Neural-network predictions for real and hypothetical materials

When a (0001)-oriented surface of Sc$_2$SnTe$_4$ [R$\bar{3}$m, rhombohedral] is calculated with ML-r2SCAN, the IP is 5.5 eV.
When a S-on-As antisite defect (S_As) in GaAsS4 [I-4] (in the growth that favours it most) is calculated with ML-r2SCAN+rVV10 with HSE06 band edges (remark: further charges may be stable), the formation energy with the Fermi level at midgap is 1.8 eV.
We ran ML-r2SCAN+rVV10 with HSE06 band edges on Mg(0001) [P6$_3$/mmc]/Ag$_2$O$_3$(010) [Fdd2] (remark: this method failed a lab check) and found that its n-type Schottky barrier is 0.2 eV.
When a (100)-oriented surface of BaAgF$_4$ [I4/mcm, tetragonal] (from the bulk band edges) is calculated with ML-HSE06, the IP is 8.3 eV.